1. amorphous Hf65La23Fe12 oxide: ML-r2SCAN+rVV10 (remark: a learned potential made the glass) E 119 GPa
2. P2 S5(102) slab (No. 14): ML-r2SCAN+rVV10 surface energy 0.13 J/m^2